According to ML-r2SCAN, Cu6In5Fe (space group Cmmm) has a reflectivity at 450 nm of 68 %.

According to ML-r2SCAN, Cu3S2 (space group P-42_1m) has a reflectivity at 450 nm of 23 %.

According to ML-r2SCAN, Pt8Bi2Se (space group I2_13) has a reflectivity at 450 nm of 56 %.

At the ML-r2SCAN level, Ho2AlGe2 (space group Immm) shows a reflectivity at 450 nm of 49 %.

According to ML-r2SCAN, BaLaGa2Au (space group C2/m) has a reflectivity at 450 nm of 47 %.

At the ML-r2SCAN level, MgZrMoIr (space group F-43m) shows a reflectivity at 450 nm of 52 %.

At the ML-r2SCAN level, MgRh4Al3 (space group P4/mmm) shows a reflectivity at 450 nm of 48 %.

At the ML-r2SCAN level, MnAu6Zn12 (space group R-3) shows a reflectivity at 450 nm of 68 %.

According to ML-r²SCAN+rVV10, NdAlGeBi2 (space group Cmmm) has a reflectivity at 450 nm of 60 %.

At the ML-r2SCAN level, La2TiPt4Si3 (space group P-4m2) shows a reflectivity at 450 nm of 44 %.

At the ML-r2SCAN level, Sn2GeTe2P (space group Cm) shows a reflectivity at 450 nm of 64 %.

According to ML-r2SCAN, Pb4Bi (space group R-3m) has a reflectivity at 450 nm of 80 %.

At the ML-r²SCAN+rVV10 level, Sr2Ca3 (space group Pnna) shows a reflectivity at 450 nm of 64 %.

At the ML-r2SCAN level, Mg5Co2Ag5Pd6Au5 (space group P3m1) shows a reflectivity at 450 nm of 55 %.

According to ML-r2SCAN, Ta5TiN6 (space group C2/m) has a reflectivity at 450 nm of 83 %.

At the ML-r2SCAN level, ScNi3P2 (space group P-3m1) shows a reflectivity at 450 nm of 42 %.

At the ML-r2SCAN level, Sc6Bi2CO (space group Fm-3m) shows a reflectivity at 450 nm of 34 %.

According to ML-r2SCAN, YAgSn2 (space group P4/mmm) has a reflectivity at 450 nm of 61 %.

According to ML-r2SCAN, Zr6IrZn (space group R-3) has a reflectivity at 450 nm of 57 %.

According to ML-r2SCAN, Ca2Ni3Ga5 (space group Ibam) has a reflectivity at 450 nm of 46 %.

According to ML-r2SCAN, CaCoPt5Sb (space group P4/mmm) has a reflectivity at 450 nm of 59 %.

According to ML-r2SCAN, Y6Zn2In (space group Immm) has a reflectivity at 450 nm of 48 %.

According to ML-r2SCAN, Hf6BeSb2 (space group P-62m) has a reflectivity at 450 nm of 45 %.

According to ML-r2SCAN, BaRh6B4 (space group P6/mmm) has a reflectivity at 450 nm of 42 %.

At the ML-r2SCAN level, Cu3Zn3Al2 (space group Pmmm) shows a reflectivity at 450 nm of 72 %.

At the ML-r²SCAN+rVV10 level, YCu2Sb2O4S2 (space group I4/mmm) shows a reflectivity at 450 nm of 23 %.

According to ML-r2SCAN, CaAg4Zn2Al (space group R-3m) has a reflectivity at 450 nm of 65 %.

According to ML-r2SCAN, CaAu6Si2 (space group P4/mmm) has a reflectivity at 450 nm of 55 %.

At the ML-r2SCAN level, HfTaP2 (space group Pnma) shows a reflectivity at 450 nm of 46 %.

According to ML-r2SCAN, Y3Pt2P4 (space group C2/m) has a reflectivity at 450 nm of 41 %.

At the ML-r2SCAN level, Y2Pd3Cr4 (space group C2/m) shows a reflectivity at 450 nm of 47 %.

According to ML-r2SCAN, Sc2MgRh4Al (space group P4/mmm) has a reflectivity at 450 nm of 39 %.